Rough figures, taken from calculations and perturbed at random

corundum alumina, Pt diffusing interstitially, charge state +2, unpaired electrons: 2 / approximate r²SCAN (remark: If the spin changes on the way, to 0 unpaired electrons, the barrier in r2SCAN could be as low as 1.50 eV; If the spin changes on the way, to 0 unpaired electrons, the barrier in HSE06 could be as low as 1.47 eV) / E_mig for 3D diffusion 2.81 eV
SnO [P4/nmm], Pt migration by the interstitial mechanism, tetragonal, charge 0 / approximate r²SCAN / Em in the (0 0 1) plane 0.53 eV
wurtzite zinc oxide, Br diffusing interstitially, charge state +1 / approximate HSE (remark: In r2SCAN a form with the displaced host atom further from the guest, or the host further rearranged, lies up to 0.2 eV below the lowest compact form) / Em in the (0 0 1) plane 0.37 eV
tetragonal strontium titanate, Sb diffusing interstitially, charge state +3 / approximate r²SCAN (remark: At the highest saddle the closed shell isn't the lowest electronic state) / E_mig for 3D diffusion 2.25 eV
LiTaO3 [R3c], N migration by the interstitial mechanism, rhombohedral, charge +3 / approximate r²SCAN / Em in the (0 0 1) plane 1.06 eV
α-quartz germanium dioxide, P diffusing interstitially, charge state +5 / approximate r²SCAN / [0 0 1] migration barrier 2.32 eV
ordered zinc-blende GaInAs2, Mn diffusing interstitially, charge state +2, unpaired electrons: 5 / approximate HSE / Em in the (0 0 1) plane 0.74 eV
zinc-blende ZnTe, As–vacancy pair moving on the Te sublattice, charge state +1 / approximate HSE / E_mig for 3D diffusion 2.01 eV